According to ML-r²SCAN+rVV10, iron tungsten rhenium oxide (FeWReO8) (space group P3m1) has a hole mass of 6.8 m_e.